Task: estimate the ML-r2SCAN meta-GGA result for Ir5Y3 (Cmmm).
Answer: C44 75.8 GPa

Q: What does ML-r2SCAN meta-GGA give for NaNi$_2$Ge$_2$ (I4/mmm, no. 139)?
A: The C44 is 30.5 GPa.